At the ML-r2SCAN+rVV10 level, glassy Sb₂₆W₁₈Se₃₆Te₂₀ (remark: a learned potential made the glass) shows a ⟨CN⟩ of 4.